These calculated values have been blurred a little, so none is exact.

With exchange and correlation described by approximate HSE06 + spin-orbit coupling, the hole barrier from ZnSe0.875Te0.125 into MgS0.5Se0.5 for ZnSe0.875Te0.125/MgS0.5Se0.5 on ZnSe(001) is about 1.33 eV.
Estimated segregation energy at the most favourable site for lead in nickel at 900 K (approximate r²SCAN): about -1.41 eV.
Property: pair binding energy for Fermi energy at mid-gap (isolated defects minus complex); system: nitrogen incorporated on the oxygen sublattice next to yttrium incorporated on the lanthanum sublattice in hexagonal lanthanum oxide (P-3m1, no. 164); approximate HSE06 value: about -0.19 eV.
Note on Al in place of Ga at the interface of InAs on GaSb(001) (0.66×10¹⁴ per cm²): interfacial segregation energy relative to bulk GaSb with approximate r²SCAN is about 0.0 eV.
The ΔE_seg per defect for a (20-21) Ru GB with C solute occupying the substitutional site with more free volume, according to approximate r2SCAN (VASP, on a learned potential's structure, cutoff ev: 450, mesh ang: 32, semicore: True), is 1.3 eV.
According to approximate r²SCAN, the E_seg (from bulk Si) for S in place of Ge or Si at the interface of Si0.75Ge0.25 on Si(001) (1.69×10¹⁴ per cm²) (remark: the alloy is an ordered stand-in) equals -0.1 eV.
